Machine-learning estimates, not calculations

ML-predicted r2SCAN predicts that the -3 state of N atom at an interstitial site in HfO2 (space group P21/c) (monoclinic) has an activation energy for migration of 2.32 eV.